According to ML-r2SCAN meta-GGA, MgWN2(010) (space group P21/m) has a work function of 3.1 eV.